Surrogate-model predictions

{"compound": "monoclinic Al₂O₃ (aluminum(III) oxide)", "space_group": "C2/m, No. 12", "system": "diffusion of interstitial Mo, θ-phase, triply positive", "method": "ML-estimated HSE06 hybrid DFT", "migration barrier [eV]": 1.39}
{"compound": "Si", "space_group": "Fd-3m", "system": "W migration by the interstitial mechanism, diamond-cubic, charge 0", "method": "ML-predicted r2SCAN meta-GGA", "migration barrier [eV]": 1.97}
{"compound": "cubic ZnSe (zinc monoselenide)", "space_group": "F4̄3m, No. 216", "system": "diffusion of interstitial Hf, zinc-blende, net charge +4", "method": "ML-predicted r2SCAN meta-GGA", "migration barrier [eV]": 1.76}
{"compound": "cubic GaP (gallium monophosphide)", "space_group": "F4̄3m, No. 216", "system": "diffusion of interstitial Zr, zinc-blende, singly positive", "method": "ML-estimated r2SCAN meta-GGA", "migration barrier [eV]": 2}
{"compound": "MgO", "space_group": "Fm-3m", "system": "Ti migration by the vacancy mechanism, rock-salt, on Mg's site, paired with a vacancy of Mg, charge -2", "method": "estimated r2SCAN meta-GGA", "migration barrier [eV]": 2.39}
{"compound": "hexagonal TaN (tantalum(III) nitride)", "space_group": "P6̄m2, No. 187", "system": "N-vacancy-assisted migration of N-site Pd, WC-type", "method": "ML-estimated r2SCAN meta-GGA", "migration barrier [eV]": 4.82}
{"compound": "cubic Cu₂O (red copper oxide)", "space_group": "Pn3̄m, No. 224", "system": "diffusion of interstitial Fe, cuprite, triply positive", "method": "ML-estimated r2SCAN meta-GGA", "migration barrier [eV]": 0.54}
{"compound": "cubic SiC (carborundum)", "space_group": "F4̄3m, No. 216", "system": "diffusion of interstitial Mo, 3C, net charge +4", "method": "surrogate r2SCAN meta-GGA", "migration barrier [eV]": 3.06}
{"compound": "cubic Sc₂O₃ (scandium sesquioxide)", "space_group": "Ia3̄, No. 206", "system": "diffusion of interstitial Pt, bixbyite, doubly positive", "method": "estimated HSE06 hybrid DFT", "migration barrier [eV]": 1.9}
{"compound": "cubic Ge (germanium)", "space_group": "Fd3̄m, No. 227", "system": "Ge-vacancy-assisted migration of Ge-site Mo, diamond-cubic, singly positive", "method": "ML-estimated r2SCAN meta-GGA", "migration barrier [eV]": 1.56}
{"compound": "AlN", "space_group": "P63mc", "system": "Ta migration by the interstitial mechanism, wurtzite, charge 0", "method": "surrogate r2SCAN meta-GGA", "migration barrier [eV]": 1.7}
{"compound": "InGaZnO4", "space_group": "P2/m", "system": "Bi migration by the interstitial mechanism, ordered crystalline, charge +1", "method": "ML-estimated HSE06 hybrid DFT", "migration barrier [eV]": 0.99}
{"compound": "cubic CdTe (cadmium(II) telluride)", "space_group": "F4̄3m, No. 216", "system": "diffusion of interstitial Y, zinc-blende, triply positive", "method": "ML-r2SCAN meta-GGA", "migration barrier [eV]": 1.07}
{"compound": "tetragonal ZrO₂ (zirconium(IV) oxide)", "space_group": "P4₂/nmc, No. 137", "system": "diffusion of interstitial Ga, tetragonal, singly negative", "method": "surrogate r2SCAN meta-GGA", "migration barrier [eV]": 1.19}
{"compound": "cubic BAs (boron monoarsenide)", "space_group": "F4̄3m, No. 216", "system": "diffusion of interstitial vanadium, zinc-blende, doubly positive", "method": "surrogate r2SCAN meta-GGA", "migration barrier [eV]": 2.73}
{"compound": "orthorhombic HfO₂ (hafnium(IV) oxide)", "space_group": "Pca2₁, No. 29", "system": "O-vacancy-assisted migration of O-site As, polar orthorhombic, singly positive", "method": "ML-estimated r2SCAN meta-GGA", "migration barrier [eV]": 2.13}
{"compound": "ZnTe", "space_group": "F-43m", "system": "Si migration by the interstitial mechanism, zinc-blende, charge +2", "method": "surrogate HSE06 hybrid DFT", "migration barrier [eV]": 0.79}
{"compound": "monoclinic HfZrO₄ (hafnium zirconate)", "space_group": "Pc, No. 7", "system": "diffusion of interstitial Sc, ordered ferroelectric, singly positive", "method": "surrogate r2SCAN meta-GGA", "migration barrier [eV]": 2.18}
{"compound": "BeO", "space_group": "P63mc", "system": "Ti migration by the vacancy mechanism, wurtzite, on Be's site, paired with a vacancy of Be, charge 0", "method": "estimated HSE06 hybrid DFT", "migration barrier [eV]": 2.29}
{"compound": "orthorhombic TiSi₂ (titanium disilicide)", "space_group": "Fddd, No. 70", "system": "Si-vacancy-assisted migration of Si-site Lu, C54", "method": "estimated r2SCAN meta-GGA", "migration barrier [eV]": 1.92}
{"compound": "rhombohedral YOF (yttrium oxide fluoride)", "space_group": "R3̄m, No. 166", "system": "Y-vacancy-assisted migration of Y-site Li, rhombohedral, net charge -5", "method": "estimated r2SCAN meta-GGA", "migration barrier [eV]": 2.35}
{"compound": "tetragonal GeO₂ (germanium(IV) oxide)", "space_group": "P4₂/mnm, No. 136", "system": "diffusion of interstitial Ga, rutile, triply positive", "method": "ML-predicted r2SCAN meta-GGA", "migration barrier [eV]": 0.33}
{"compound": "hexagonal Si₃N₄ (trisilicon tetranitride)", "space_group": "P6₃/m, No. 176", "system": "diffusion of interstitial I, β-phase, singly negative", "method": "ML-estimated r2SCAN meta-GGA", "migration barrier [eV]": 0.12}
{"compound": "tetragonal ZrSiO₄ (zirconium(IV) silicate)", "space_group": "I4₁/amd, No. 141", "system": "diffusion of interstitial vanadium, zircon-type, singly positive", "method": "surrogate HSE06 hybrid DFT", "migration barrier [eV]": 0.71}
{"compound": "orthorhombic YF₃ (yttrium(III) fluoride)", "space_group": "Pnma, No. 62", "system": "diffusion of interstitial Te, orthorhombic, net charge +6", "method": "ML-estimated r2SCAN meta-GGA", "migration barrier [eV]": 2.77}
{"compound": "hexagonal GaN (gallium mononitride)", "space_group": "P6₃mc, No. 186", "system": "diffusion of interstitial Pd, wurtzite, singly positive", "method": "ML-estimated r2SCAN meta-GGA", "migration barrier [eV]": 0.63}
{"compound": "trigonal La₂O₃ (lanthanum sesquioxide)", "space_group": "P3̄m1, No. 164", "system": "diffusion of interstitial Zr, hexagonal, net charge +4", "method": "surrogate r2SCAN meta-GGA", "migration barrier [eV]": 1.82}
{"compound": "hexagonal ZnO (zinc monoxide)", "space_group": "P6₃mc, No. 186", "system": "O-vacancy-assisted migration of O-site P, wurtzite, singly positive", "method": "surrogate HSE06 hybrid DFT", "migration barrier [eV]": 1.81}
{"compound": "trigonal SiO₂ (silicon(IV) oxide)", "space_group": "P3₂21, No. 154", "system": "diffusion of interstitial Sc, α-quartz, triply positive", "method": "surrogate r2SCAN meta-GGA", "migration barrier [eV]": 0.45}
{"compound": "tetragonal SnO₂ (tin(IV) oxide)", "space_group": "P4₂/mnm, No. 136", "system": "O-vacancy-assisted migration of O-site I, rutile, triply positive", "method": "surrogate HSE06 hybrid DFT", "migration barrier [eV]": 2.49}
{"compound": "cubic In₂O₃ (diindium trioxide)", "space_group": "Ia3̄, No. 206", "system": "diffusion of interstitial W, bixbyite, triply positive", "method": "ML-estimated HSE06 hybrid DFT", "migration barrier [eV]": 1.83}
{"compound": "cubic TiC (titanium(IV) carbide)", "space_group": "Fm3̄m, No. 225", "system": "Ti-vacancy-assisted migration of Ti-site Au, rock-salt", "method": "ML-r2SCAN meta-GGA", "migration barrier [eV]": 5.19}